According to ML-r2SCAN on a learned potential's paths, O vacancy hopping in monoclinic niobium oxyphosphate (#15) (ion charge: -2, path: the easiest) has a migration barrier of 0.86 eV. According to ML-r2SCAN+rVV10 on a learned potential's paths, interstitial Ag diffusion in tetragonal AgAl₃S₂Sb₂ (#115) (ion charge: 1, path: the easiest) has a migration barrier of 0.14 eV. At the ML-r2SCAN on a learned potential's paths level, Al migration by the interstitial mechanism in Na4AlInAg2P4 (P-3m1) (charge: 3, path: the easiest) shows a migration barrier of 0.83 eV. At the ML-HSE06 on a learned potential's paths level, interstitial Be diffusion in orthorhombic Be₃C₃N₈SnZn (#62) (ion charge: 2, path: the easiest) shows a migration barrier of 0.77 eV. According to ML-HSE06 on a learned potential's paths, Te vacancy hopping in triclinic In₂Se₅Te (#1) (ion charge: 1, path: the easiest) has a migration barrier of 1.16 eV. According to ML-r2SCAN on a learned potential's paths, N vacancy hopping in beta-dimolybdenum nitride (path: the easiest) has a migration barrier of 1.88 eV. At the ML-r2SCAN on a learned potential's paths level, Pb vacancy hopping in trigonal HPbTi₃ (#156) (path: the easiest) shows a migration barrier of 1.15 eV. At the ML-r2SCAN+U on a learned potential's paths level, Ba vacancy hopping in monoclinic Ba₂O₉V₃ (#4) (ion charge: 2, path: the easiest) shows a migration barrier of 1.25 eV. According to ML-r2SCAN on a learned potential's paths, O vacancy hopping in orthorhombic strontium zirconate (#62) (path: the easiest) has a migration barrier of 0.63 eV. At the ML-r2SCAN+rVV10 on a learned potential's paths level, Mg vacancy hopping in trigonal Hg₂Mg₂ScTe₅ (#164) (ion charge: 2, path: the easiest) shows a migration barrier of 1.01 eV. According to ML-r2SCAN+rVV10 on a learned potential's paths, S vacancy hopping in orthorhombic NaRbS₂Zn (#64) (path: the easiest) has a migration barrier of 0.85 eV. According to ML-r2SCAN+rVV10 on a learned potential's paths, Te migration by the vacancy mechanism in BTe (C2/m) (charge: -2, path: the easiest) has a migration barrier of 1.36 eV.